Estimated by a model fitted to DFT

a film of aluminum nitride (101̄0) on KNdTe₂(101̄4) was studied in ML-estimated r2SCAN+rVV10, where its work of separation per unit area equals 1.17 J/m². Within ML-estimated r2SCAN+rVV10, a film of trinickel silicide (111) on niobium digermanide (0001) is found to have a work of separation per unit area of 4.25 J/m². Within ML-estimated r2SCAN+rVV10, a film of Zr₂N₂S(0001) on calcium chromate (100) is found to have a work of separation per unit area of 1.03 J/m². a film of palladium monosilicide (101) on Hf₅Ge₃(0001) was studied in ML-estimated r2SCAN+rVV10, where its work of separation per unit area equals 3.28 J/m². Within ML-estimated r2SCAN+rVV10, a film of calcium(110) on boron subarsenide (011̄2) (remark: this method failed a lab check: work of separation) is found to have a work of separation per unit area of 2.25 J/m². a film of LiPb(011̄2) on tantalum arsenide (103) was studied in ML-estimated r2SCAN+rVV10, where its work of separation per unit area equals 1.22 J/m². Within ML-estimated r2SCAN+rVV10, Pm-3m SrMnO3(100) on R-3m KLaO2(10-14) is found to have a work of separation per unit area of 2.48 J/m². a film of ZrNi₃(0001) on trinickel boride (010) was studied in ML-estimated r2SCAN+rVV10, where its work of separation per unit area equals 4.72 J/m². Within ML-estimated r2SCAN+rVV10, P4/mmm FeNi(001) on P4/mbm YB4(001) is found to have a work of separation per unit area of 4.46 J/m². a film of molybdenum monocarbide (101̄0) on platinum diphosphide (100) was studied in ML-estimated r2SCAN+rVV10 (remark: this method failed a lab check: work of separation), where its work of separation per unit area equals 3.41 J/m². Within ML-estimated r2SCAN+rVV10, CuPd(110) on top of rutile-structured germanium dioxide (101) (remark: this method failed a lab check: a work of adhesion's change between two substrates) is found to have an interface separation energy of 1.65 J/m². Within ML-estimated r2SCAN+rVV10, a film of cobalt disilicide (111) on bismuth ferrite (112̄0) (remark: this method failed a lab check: work of separation) is found to have a work of separation per unit area of 2.03 J/m². a film of terbium monotelluride (100) on magnesium germanide (110) was studied in ML-estimated r2SCAN+rVV10 (remark: this method failed a lab check: work of separation), where its work of separation per unit area equals 0.94 J/m². a film of yttrium tantalate (001) on sodium magnesium fluoride (001) was studied in ML-estimated r2SCAN+rVV10, where its work of separation per unit area equals 1.31 J/m². Within ML-estimated r2SCAN+rVV10, Ag(001) on Co-ended CoSi(111) (FeSi structure) (remark: this method has passed no lab check, and failed one on pairs that react) is found to have an interface separation energy of 2.16 J/m². a film of cobalt digermanide (201) on Y₃Ge₄(001) was studied in ML-estimated r2SCAN+rVV10, where its work of separation per unit area equals 2.21 J/m². a film of Ti₅Te₄(110) on CaGeN₂(110) was studied in ML-estimated r2SCAN+rVV10 (remark: this method failed a lab check: work of separation), where its work of separation per unit area equals 0.91 J/m². Cmcm CaAg(010) on Pm-3m LaPb3(100) was studied in ML-estimated r2SCAN+rVV10, where its work of separation per unit area equals 1.23 J/m². Within ML-estimated r2SCAN+rVV10, a film of tantalum digermanide (101̄1) on platinum manganese (110) is found to have a work of separation per unit area of 2.96 J/m². a film of MnIr(110) on zinc metasilicate (110) was studied in ML-estimated r2SCAN+rVV10 (remark: this method failed a lab check: work of separation), where its work of separation per unit area equals 1.66 J/m². a film of Pd₁₆S₇(110) on Nb₃Te(110) was studied in ML-estimated r2SCAN+rVV10, where its work of separation per unit area equals 4.77 J/m². Pnma NdScO3(100) on F-43m BP(110) was studied in ML-estimated r2SCAN+rVV10, where its work of separation per unit area equals 1.65 J/m². a film of rubidium hexachloroplumbate (110) on cubic zirconia(110) was studied in ML-estimated r2SCAN+rVV10, where its work of separation per unit area equals 0.44 J/m². a film of barium fluoride (111) on RbLaS₂(0001) was studied in ML-estimated r2SCAN+rVV10, where its work of separation per unit area equals 0.22 J/m².